1. B1 C14 N1 Si16 in P1, no. 1: ML-HSE06 estimated band gap 1.87 eV
2. Ba4Sr2Ca3B3N9 in I-42m: ML-HSE06 electronic dielectric constant 4.59
3. Ce3 Sn1 in I4/mmm, no. 139: ML-r²SCAN ħω_p 2.80 eV
4. SiO2/HfO2 (amorphous, oxide dipole layer with C/Ca = 50/50): ML-r²SCAN (remark: a learned potential made the glass; this method failed a lab check; the HfO2 is largely crystalline) change in threshold voltage -0.766 V
5. NaCaYH6 in P-6: ML-r²SCAN total (electronic + ionic) dielectric constant 10.8
6. Mg1 Mn1 O8 P2 Sr1 in P-1, no. 2: ML-r2SCAN+U estimated band gap 4.35 eV
7. NiTe2–monolayer Bi2Se3 interface: ML-r2SCAN+rVV10 with HSE06 band edges (remark: this method failed a lab check) ΦBn -0.62 eV
8. Al1 Ca3 P3 in P6_3/m, no. 176, calcium vacancy hopping, ion charge: 3, path: the easiest: ML-r2SCAN on a learned potential's paths barrier height for migration 0.95 eV
9. a-Si18.8Y10.5La6.9O63.8: ML-r²SCAN (remark: a learned potential made the glass) estimated bandgap energy with band tails included 4.58 eV
10. Li2BeGeS4 in I-42m, neutral S vacancy, S-rich: ML-r²SCAN formation energy 2.26 eV
11. CuScO2 (10-10) [P6_3/mmc]/MoO3 (100) [Pnma]: ML-r2SCAN+rVV10 with HSE06 band edges valence band offset (film relative to the substrate) 2.34 eV
12. Lu2PbAl4HfO12 in Pm: ML-HSE06 total (electronic + ionic) dielectric constant 28.3